* H<sub>9</sub>C<sub>11</sub>IN<sub>2</sub>O<sub>2</sub> (P-1): ML-r2SCAN+rVV10 predicted electronic band gap 2.5 eV
* Ca0.5Pb0.5TiO3/CaGeO3 on PbTiO3(001): an ML model of a dielectric-dependent hybrid with spin–orbit coupling (remark: this method failed a lab check) conduction band offset E<sub>c</sub>(CaGeO<sub>3</sub>) − E<sub>c</sub>(Ca<sub>0.5</sub>Pb<sub>0.5</sub>TiO<sub>3</sub>) -0.2 eV
* Er-Cd compound ErCd<sub>3</sub> (Cmcm), (151) surface: ML-r²SCAN work function Φ 3.9 eV
* monoclinic bismuth scandate, H interstitial, growth conditions giving the lowest defect formation energy: ML-r2SCAN with HSE06 band edges (remark: further charges may be stable) formation energy (E<sub>F</sub> = E<sub>g</sub>/2) 0.4 eV
* β-Al0.25In0.5Ga1.25O3/β-Al1.5Ga0.5O3 on β-AlGaO3(−201): an ML model of a dielectric-dependent hybrid with spin–orbit coupling (remark: this method failed a lab check) conduction band offset E<sub>c</sub>(β-Al<sub>1.5</sub>Ga<sub>0.5</sub>O<sub>3</sub>) − E<sub>c</sub>(β-Al<sub>0.25</sub>In<sub>0.5</sub>Ga<sub>1.25</sub>O<sub>3</sub>) 1.4 eV
* ZnSe (P63mc), Se on Zn's site, in the growth that favours it most: ML-r2SCAN with HSE06 band edges (remark: further charges may be stable) formation energy (E<sub>F</sub> = E<sub>g</sub>/2) 1.8 eV
* Tb<sub>3</sub>Ti<sub>7</sub>Tl<sub>2</sub>In<sub>3</sub>O<sub>24</sub> (C2/c): ML-r²SCAN (remark: 4f levels left out) predicted electronic band gap 2.6 eV
* GeSi<sub>8</sub>As<sub>7</sub> (P2/m), (210) surface: ML-r²SCAN E<sub>vac</sub> − E<sub>VBM</sub> 5.3 eV
* amorphous Fe49B29P22: ML-r²SCAN (remark: a learned potential made the glass; the modulus is about 15% above a fully relaxed glass's) Young's modulus 183 GPa
* Hg<sub>2</sub>Ge<sub>6</sub>Se<sub>7</sub>S (P-1), (010) surface, from the bulk band edges: ML-HSE06 E<sub>vac</sub> − E<sub>VBM</sub> 5.5 eV
* Ca<sub>3</sub>O(CO<sub>4</sub>) (I4/mcm), (332) surface, from the bulk band edges: ML-r²SCAN E<sub>vac</sub> − E<sub>VBM</sub> 4.8 eV
* Br in Cu at 800 K: ML-r²SCAN intergranular segregation free energy -1.1 eV
* K3GaMg8 (I-4m2): ML-r²SCAN formation energy 0.0 eV/atom
* 1L-α-In<sub>2</sub>Se<sub>3</sub> (tetrahedral indium down) supported on cobalt disilicide (110): ML-r2SCAN+rVV10 with HSE06 band edges (remark: this method failed a lab check) φ<sub>Bn</sub> 0.4 eV
* junction between In<sub>0.3125</sub>Ga<sub>0.6875</sub>As<sub>0.75</sub>P<sub>0.25</sub> and AlSb<sub>0.0625</sub>As<sub>0.9375</sub> grown on GaSb(001): ML-HSE06 with spin–orbit coupling (remark: this method failed a lab check) valence band offset E<sub>v</sub>(In<sub>0.3125</sub>Ga<sub>0.6875</sub>As<sub>0.75</sub>P<sub>0.25</sub>) − E<sub>v</sub>(AlAs<sub>0.9375</sub>Sb<sub>0.0625</sub>) 0.3 eV
* orthorhombic AuSn<sub>4</sub>(001) on a tetragonal Sr<sub>3</sub>Ti<sub>2</sub>O<sub>7</sub>(001) substrate: ML-r2SCAN+rVV10 (remark: this method failed a lab check) work per unit area to separate the interface into two free surfaces 0.7 J/m2
* lanthanum oxyhydride (LaHO) (P4/nmm): ML-r²SCAN shear modulus 51 GPa
* chromium diphosphide/6H-SiC(000-1) Schottky junction: ML-r²SCAN specific interface energy γ<sub>i</sub> 1.8 J/m2
* amorphous Cu<sub>0.41</sub>Ge<sub>0.27</sub>S<sub>0.24</sub>As<sub>0.08</sub>: ML-r²SCAN (remark: a learned potential made the glass) static dielectric constant ε<sub>0</sub> 19
* InWO (indium tungsten oxide) (P-1): ML-HSE06 predicted electronic band gap 0.0 eV
* junction between KSb<sub>0.5</sub>Nb<sub>0.5</sub>O<sub>3</sub> and lead metastannate grown on NdScO<sub>3</sub>(001): an ML model of a dielectric-dependent hybrid with spin–orbit coupling (remark: this method failed a lab check) valence band offset E<sub>v</sub>(KNb<sub>0.5</sub>Sb<sub>0.5</sub>O<sub>3</sub>) − E<sub>v</sub>(PbSnO<sub>3</sub>) -0.8 eV
* AgPb<sub>2</sub>Zn<sub>2</sub>GaW<sub>2</sub>O<sub>12</sub> (I4<sub>1</sub>/acd): ML-r2SCAN+U K<sub>0</sub> 121 GPa
* amorphous Hf80Y20 oxide: ML-r2SCAN with HSE06's shift (remark: a learned potential made the glass; this method failed a lab check) predicted Tauc gap 5.5 eV
* carbon (C) (P6<sub>3</sub>/mmc), dilute solid solution of nitrogen: ML-r2SCAN+rVV10 enthalpy of solution from the pure element 4.2 eV
* Ba3Al4O9 (P-1), Si on Al's site, in the growth that favours it most: ML-r2SCAN with HSE06 band edges (remark: further charges may be stable) formation energy (E<sub>F</sub> = E<sub>g</sub>/2) -0.9 eV
* Y2Bi2H2S3O7 (Pnma): ML-r²SCAN r2SCAN-BTE orientationally averaged lattice thermal conductivity at 300 K in the isotopically pure limit 1.5 W m-1 K-1
* face-centered cubic palladium, dilute solid solution of iridium: ML-r²SCAN enthalpy of solution from the pure element 0.5 eV
* Sr<sub>4</sub>TeBr<sub>4</sub>O (Ibam), (010) surface: ML-r²SCAN E<sub>vac</sub> − E<sub>VBM</sub> 4.8 eV
* Ta<sub>3</sub>GeC (Cmcm): ML-r²SCAN formation energy -0.5 eV/atom
* junction between Si<sub>0.65625</sub>Ge<sub>0.21875</sub>Sn<sub>0.125</sub> and silicon grown on GaAs(001): ML-HSE06 with spin–orbit coupling (remark: this method failed a lab check) conduction band offset E<sub>c</sub>(Si) − E<sub>c</sub>(Si<sub>0.65625</sub>Ge<sub>0.21875</sub>Sn<sub>0.125</sub>) -0.4 eV
* V2FeO6 (P42/mnm), (103) surface: ML-r²SCAN surface energy σ 0.6 J/m2
* Tl<sub>2</sub>IF (Pnma), F vacancy: ML-HSE06 (remark: further charges may be stable) transition level ε(0/−) measured from the VBM 2.5 eV